Predictions of a model fitted to DFT (not calculations):

ML-r2SCAN+rVV10 with HSE06 band edges run on Cu(001) on SnO2(100) (rutile structure) finished: n-type Schottky barrier = -0.35 eV
ML-r2SCAN+rVV10 with HSE06 band edges run on film of Na(110) on InTaO₄(010) finished: n-type Schottky barrier = 1.27 eV
ML-r2SCAN+rVV10 with HSE06 band edges run on film of CuAu(101) on NaTaO₃(120) finished: n-type Schottky barrier = 0.38 eV
ML-r2SCAN+rVV10 with HSE06 band edges run on Li(110) on Sr-ended SrZrO3(101) (orthorhombic perovskite structure) finished: n-type Schottky barrier = 1.01 eV
ML-r2SCAN+rVV10 with HSE06 band edges run on film of Pb(001) on SrF₂(111) finished: n-type Schottky barrier = 3.50 eV
ML-r2SCAN+rVV10 with HSE06 band edges run on film of Pd(111) on Mg₂SiO₄(100) finished: n-type Schottky barrier = 4.12 eV
ML-r2SCAN+rVV10 with HSE06 band edges run on film of Sn(100) on NaTaO₃(001) finished: n-type Schottky barrier = 0.07 eV
ML-r2SCAN+rVV10 with HSE06 band edges run on Ca(111) on Si2N2O(010) (sinoite structure) finished: n-type Schottky barrier = 3.21 eV
ML-r2SCAN+rVV10 with HSE06 band edges run on film of Zn(0001) on CaF₂(111) finished: n-type Schottky barrier = 3.68 eV
ML-r2SCAN+rVV10 with HSE06 band edges run on film of Pb(001) on α-cristobalite-type SiO₂(101) finished: n-type Schottky barrier = 3.37 eV
ML-r2SCAN+rVV10 with HSE06 band edges run on Li(110) on TiO2(110) (rutile structure) finished: n-type Schottky barrier = 0.25 eV
ML-r2SCAN+rVV10 with HSE06 band edges run on film of Ru(0001) on rutile-type SiO₂(100) finished: n-type Schottky barrier = 2.78 eV
ML-r2SCAN+rVV10 with HSE06 band edges run on film of Re(0001) on α-cristobalite-type SiO₂(001) finished: n-type Schottky barrier = 3.37 eV
ML-r2SCAN+rVV10 with HSE06 band edges run on film of Cu(001) on CaO(001) finished: n-type Schottky barrier = 2.62 eV
ML-r2SCAN+rVV10 with HSE06 band edges run on film of Rh(001) on SrHfO₃(001) finished: n-type Schottky barrier = 2.43 eV
ML-r2SCAN+rVV10 with HSE06 band edges run on film of Ti(0001) on CeO₂(110) finished: n-type Schottky barrier = 0.56 eV